Learned estimates of DFT results for known or invented materials

Formula, Space group, System, Functional, Remark, Result
rhombohedral Ni15 O19 Pt1, R-3, -, ML-r2SCAN+U, -, estimated band-gap energy 0.11 eV
CaMg2F6, P-31m, -, ML-r²SCAN, -, electron effective mass 0.56 mₑ
rhombohedral O6 Sr4 Ti1, R-3c, "O diffusion via vacancies, ion charge: 1, path: the easiest", ML-HSE06 on a learned potential's paths, -, E_m 0.59 eV
orthorhombic Ca1 O4 Ra1 Si1, P2_12_12_1, -, ML-r²SCAN, -, bulk modulus B 84 GPa
melt-quenched amorphous HfO2-WO3-ZrO2 (molar ratio 62:27:11), -, -, ML-r2SCAN+rVV10, a learned potential made the glass, ρ 7.74 g/cm^3
rhombohedral As2 C2 S1, R-3m, -, ML-HSE06, -, estimated band-gap energy 0.33 eV
"Ba3Ca on an a-ZrO2 substrate, with 7 O/nm² at the interface", -, -, ML-r²SCAN, a learned potential made the glass; this method failed a lab check, "effective gate work function φ_m,eff 3.56 eV"
rhombohedral Cu3 Li1 Si1, R3m, -, ML-r²SCAN, -, bulk modulus B 115 GPa
C16H17NO5S, P-1, -, ML-r²SCAN, -, shear modulus G 5.1 GPa
rhombohedral Hg1 Mg1 O2, R-3m, -, ML-HSE06 with spin-orbit coupling, -, estimated band-gap energy 3.15 eV
In0.3125Al0.6875P/ZnSe on InP(001), -, -, ML-HSE06 + spin-orbit coupling, this method failed a lab check, electron barrier from In0.3125Al0.6875P into ZnSe -0.01 eV
orthorhombic Be1 Te2, Pbca, -, ML-r2SCAN+rVV10, -, enthalpy of formation -0.21 eV per atom